To the reader: each result here is what a machine-learned model estimates the named functional would give, not a calculation or measurement. Some random noise has been added.

The ML-estimated HSE06 result for the binding energy (separated minus paired, all defects neutral) of the 1NN complex of interstitial Ru with Cr at an interstitial site in Si (Fd-3m) is about 0.89 eV.
Note on the vacancy-centred GaNV cluster in Ge (Fd-3m): total binding energy (neutral cluster relative to all its separate neutral parts, positive if bound) with ML-estimated HSE06 is 2.08 eV.
For the neutral complex binding energy of the O_i defect directly beside H on the Ge sublattice in Ge, ML-estimated HSE06 yields 1.30 eV.
ML-estimated HSE06 | SiGe, ordered as zinc blende (the real alloy is random) with Sc on the Si sublattice sitting right next to Sr on the Ge sublattice | binding energy (drop in energy from two distant neutral defects to one neutral pair) | 2.6 eV
In this work, the defect-pair binding energy (all species neutral, positive for attraction) for Ge (Fd-3m) with an interstitial Pt atom sitting right next to Cd on the Ge sublattice at the ML-estimated HSE06 level is about 1.3 eV.
The ML-estimated HSE06 functional places the neutral-pair binding energy for the nearest-neighbour pair of a single Sb atom replacing Si and a single Au interstitial in silicon at 1.0 eV.
In this work, the interstitial-to-cluster binding energy for a single Ni interstitial bound to the vacancy-centred Si4V cluster in germanium (remark: all defects neutral) at the ML-estimated HSE06 level is 3.71 eV.
As for the B interstitial as a nearest neighbour of Fe occupying one Ge site in SiGe (F-43m), the pair binding energy (energy of the isolated neutral defects minus that of the neutral pair) with ML-estimated HSE06 comes out at 2.3 eV.
Method: ML-estimated HSE06; property: interstitial trapping energy; structure: the defect in Ge made by adding the S_i defect to the dopant-decorated vacancy N2V (remark: all defects neutral); value: 3.76 eV.
ML-estimated HSE06 predicts the defect-pair binding energy for the first-neighbour pair formed by substitutional Y on the Ge site and an interstitial O atom in Ge (remark: all defects neutral) to be 1.8 eV.
The table lists the ML-estimated HSE06 pair binding strength (energy by which the neutral pair lies below its separate neutral constituents) for the vanadium-on-Si substitution in the first coordination shell of an interstitial W atom in silicon as 2.1 eV.
